ML-r2SCAN gives Rb3PbNi2F9 (space group P-3m1) a valence-band hole effective mass of 2.92 m_0.

ML-r2SCAN+rVV10 with HSE06 band edges gives Tl (10-10)/1L WS2 (remark: this method failed a lab check) an n-type Schottky barrier of 0.32 eV.

ML-r2SCAN+rVV10 predicts that the (0001) surface of Ni2TeO6 (space group P312) has an IP of 7.68 eV.

ML-r2SCAN+rVV10 with HSE06 band edges gives the Cr_Sn defect in CdSnAsP (space group Cc) (remark: further charges may be stable) a (+/0) thermodynamic transition level above the valence band edge of 0.04 eV.